Properties predicted by machine learning for known or invented materials (not simulated directly).

[ML-r2SCAN+rVV10] HgCd2Zn2 (R-3m, #166): enthalpy of formation = 0.07 eV/atom